Estimates for ideal, clean interfaces

{"compound": "Fd-3m YPt2(100) on Pnma ZrPtGe(100)", "method": "surrogate r2SCAN+rVV10", "work of separation per unit area [J/m2]": 3.74}